Output of a DFT surrogate (not calculations).

Ca6Zn12Sn4Pt7Au9 (P-4m2, tetragonal) was studied in ML-r2SCAN, where its predicted band gap equals 0.00 eV.
YSb(100) [Fm-3m]/SrCl2(111) [Fm-3m], coincidence cell 2 was studied in ML-r²SCAN+rVV10 (remark: this method failed a lab check), where its work of separation equals 0.45 J/m².
LiMnGe2O6 (C2/c) was studied in ML-r²SCAN+U, where its electron effective mass equals 3.7 electron masses.
Within ML-r2SCAN, Ga8Si (Cm, monoclinic) is found to have a formation energy of 0.10 eV per atom.
Within ML-r2SCAN, AlLu on top of a-SiO2 (remark: a learned potential made the glass) is found to have a unrelaxed work of separation of 2.40 J/m².
Ni6Zn5Al (C2/m, monoclinic) was studied in ML-r2SCAN, where its bulk modulus equals 171 GPa.
Within ML-r2SCAN, SeZn3 (Cmcm, orthorhombic) is found to have a formation energy of -0.23 eV per atom.
crystalline Re3Cr on top of a-Al2O3 was studied in ML-r2SCAN (remark: a learned potential made the glass), where its unrelaxed work of separation equals 2.18 J/m².
Be2HgS3 (Fdd2, orthorhombic) was studied in ML-HSE06, where its predicted band gap equals 3.17 eV.
a W(110) contact to Bi2Te3 monolayer was studied in ML-r²SCAN+rVV10, where its unrelaxed work of separation equals 3.25 J/m².
Within ML-r2SCAN, the (10-10) surface of Ga5C3N (P63mc) is found to have an ionization energy of 4.25 eV.
the (10-1) Mg4Al2Te7 surface (P21, monoclinic) was studied in ML-r2SCAN, where its adsorption energy of H by r2SCAN equals 1.15 eV.
the (1-11) Fr2PS5 surface (P-1, triclinic) (from the bulk band edges) was studied in ML-HSE06, where its ionization energy equals 5.38 eV.
Within ML-HSE06, Cs4EuMgCuSb3 (Pm, monoclinic) is found to have a predicted band gap of 1.20 eV.
the (100) Gd2PoO5 surface (Cmcm, orthorhombic) (from the bulk band edges) was studied in ML-r2SCAN, where its ionization energy equals 4.91 eV.
KNdZnTe3 (Cmcm, orthorhombic) was studied in ML-HSE06 (remark: 4f levels left out), where its predicted band gap equals 1.91 eV.
Within ML-r2SCAN, the (30-1) surface of Y4NiBi (P21/m) is found to have a work function of 3.27 eV.
VTc on amorphous Al2O3 was studied in ML-r2SCAN (remark: a learned potential made the glass), where its unrelaxed work of separation equals 2.50 J/m².
Within ML-r2SCAN, a dilute solid solution of scandium in Zr (P63/mmc, hexagonal) is found to have a heat of solution from its element of -0.02 eV.
In0.8125Ga0.1875P/AlP on GaAs(001) was studied in ML-HSE06 with spin–orbit coupling (remark: this method failed a lab check), where its electron barrier from the first layer into the second equals -0.19 eV.
Within ML-r2SCAN, amorphous Hf52Y48 oxynitride with 37% N (remark: a learned potential made the glass) is found to have a static dielectric constant of 21.7.
Within ML-r2SCAN, ordered K1.5Li4.5CdF8 (Pa-3, cubic) is found to have an electronic permittivity of 2.11.
A neutral germanium vacancy (VGe) in Tm2GeO5 (P21/c, monoclinic) (Ge-rich growth conditions) was studied in ML-r2SCAN, where its formation energy equals 8.84 eV.
The (010) surface of TaCrCu6 (Cm) was studied in ML-r2SCAN, where its work function equals 4.60 eV.
Fm-3m BaF2(110) on I4mm Pb2ZrTiO6(110) [perovskite (100)] was studied in ML-r²SCAN+rVV10 (remark: this method failed a lab check), where its work of separation equals 1.13 J/m².
a-(SiO2)0.82(MgO)0.12(CaO)0.06 was studied in ML-r²SCAN with HSE06's shift (remark: a learned potential made the glass; this method failed a lab check), where its predicted Tauc gap equals 6.91 eV.
Within ML-HSE06 with spin–orbit coupling, Hg0.4375Mg0.5625Se/In0.25Al0.75As on InP(001) (remark: this method failed a lab check) is found to have an electron barrier from the first layer into the second of 0.89 eV.
MgRu5Ga6 (Immm, orthorhombic) was studied in ML-r2SCAN, where its formation energy equals -0.35 eV per atom.
Within ML-r2SCAN, GeCr3 (Fm-3m, cubic) is found to have a formation energy of 0.06 eV per atom.
amorphous Si56W27Hf17 oxynitride with 32% N was studied in ML-r²SCAN+rVV10 (remark: a learned potential made the glass), where its Young's modulus equals 104 GPa.
Within ML-r2SCAN, K2MgAl4As2O11 (P3m1, trigonal) is found to have an electron effective mass of 1.04 electron masses.
Within ML-r²SCAN+rVV10, double-layer Ta2CuTe4 (remark: this method failed a lab check) is found to have a work of separation of 0.395 J/m².